Surrogate-model predictions

With ML-HSE06, we obtain for the (Ba_{Hf}–P_{Hf}) defect complex in baddeleyite-type HfO2 an E_bind (Ba_{Hf}′′ + P_{Hf}^{•} → (Ba_{Hf}-P_{Hf})′, isolated defects minus complex) of 1.6 eV.
With ML-HSE06, we obtain for Si-site Al complexed with C-site Mn in 4H-SiC [P6_3mc, no. 186] (remark: shallow levels aren't counted) a transition level ε(+2/+1) measured from the VBM of 0.79 eV.
Calculations on the (Nb_{Al}–C_{i}) defect complex in α-Al2O3 with ML-HSE06 yield an E_bind (Nb_{Al}^{••} + C_{i}^{••} → (Nb_{Al}-C_{i})^{••••}, isolated defects minus complex) of -1.14 eV.